Estimates, from a fitted model

For each compound: ML-estimated band gap [eV]; ML-estimated coefficient of thermal conductivity [W/(m K)]; ML-estimated bulk modulus [GPa]
LaBiBrO2, 2.78 1.20 62
K2WO1.8Cl4.2, 3.11 0.72 14.6
BiOBr0.57I0.43 (P4/nmm), 1.87 0.86 41.3
NF3, 9.68 2.02 3.77
AgSi0.94Sb0.06Se2 (Fm-3m), 1.88 0.53 39.3
Rh(SiP)3, 1.68 12.9 128
RbAg5(PSe4)2, 1.81 0.241 33.6
Cs6Hf2TaP5S22, 2.31 0.64 16.7
ZnBaTa2O7, 3.84 1.46 116
AgCd2GaSe4, 1.44 1.24 51
Sc5P3Se3, 0.96 4.56 68
Ni0.9Pb0.1O, 3.24 8.0 175
Sc0.89Ga0.11N, 1.61 7.5 208
Cs3PrI0.9Cl5.1 (Fm-3m), 5.37 0.50 14.1
Tl2CdSi0.9Ge0.1Te4, 0.98 0.402 22.0
TaAgSe1.9S0.1O7, 3.55 1.42 45.0